Estimated by a model fitted to DFT

[ML-HSE06] 3C-SiC, substitutional boron on the carbon sublattice paired with phosphorus on the carbon site: energy released by the reaction B_C(0) + P_C(+1) → B_C–P_C(+1) = 0.29 eV
[ML-HSE06] wurtzite AlN, Ca on Al's site next to interstitial N: pair binding energy for a Fermi level at the valence band's top = 1.21 eV